Machine-learned estimates follow: all values approximate what the named method would give, and none is a calculation or measurement. Some random noise has been added.

Method: ML-predicted HSE06; property: pair binding energy; structure: β-Ga2O3 with an interstitial Ag atom sitting right next to the C_i defect (remark: all defects neutral); value: 1.23 eV.
Using ML-predicted HSE06, we find that the neutral-pair binding energy for one Li atom in place of a host W atom next to the P_Se substitutional defect in monolayer WSe2 is 0.5 eV.
[ML-predicted HSE06] The neutral-state binding energy for the first-neighbour pair formed by Li substituting for Sn and an empty Sn lattice site in rutile SnO2 is -0.5 eV.
ML-predicted HSE06 predicts the pair binding strength (energy by which the neutral pair lies below its separate neutral constituents) for the nearest-neighbour configuration of substitutional Y on the C site and an interstitial H atom in diamond to be 4.48 eV.
Entry for the Cu interstitial as a nearest neighbour of the Ru_Ca substitutional defect in CaF2: ML-predicted HSE06 defect-pair binding energy (all species neutral, positive for attraction) = 1.0 eV.
For the binding energy (neutral pair relative to its separate neutral parts, positive if bound) of the Br-on-O substitution with Na on the Ti sublattice as its nearest neighbour in TiO2 (P42/mnm), ML-predicted HSE06 yields 3.9 eV.
Density functional theory with ML-predicted HSE06 puts the binding energy (separated minus paired, all defects neutral) for 3C-SiC with Zn at an interstitial site sitting right next to the Cd_Si substitutional defect at 3.4 eV.
For the defect-pair binding energy of a complex of one Cr atom in an interstitial position and one Nb atom in an interstitial position at nearest-neighbour separation in anatase TiO2 (remark: all defects neutral), ML-predicted HSE06 yields 0.13 eV.
Question: For a pair of adjacent defects in GaAs comprising an extra Sc atom between lattice sites and the Na interstitial, what is the binding energy (cost of moving the two defects far apart, all species neutral) in ML-predicted HSE06? Answer: 0.8 eV.
Question: For a single vanadium interstitial in the first coordination shell of the C_i defect in SnO2, what is the pair stabilization energy (energy saved by combining two neutral defects into a neutral complex) in ML-predicted HSE06? Answer: about 2.75 eV.
When the centre in ZrO2 resulting from the capture of an extra B atom between lattice sites by a vacancy on the Zr sublattice is treated with ML-predicted HSE06, the binding energy (neutral pair relative to its separate neutral parts, positive if bound) is 9.5 eV.
The entry for Cr substituting for Si and the Nb-on-Si substitution on neighbouring sites in 4H-SiC records the ML-predicted HSE06 pair binding energy (neutral charge states, negative if unbound) as 2.8 eV.
